Rough figures, taken from calculations and perturbed at random

formula  space group  system  functional  activation energy for migration (along [0 0 1]) [eV]
Si3N4  P63/m  interstitially diffusing Pd in the 0 charge state, β-phase  approximate HSE06  0.34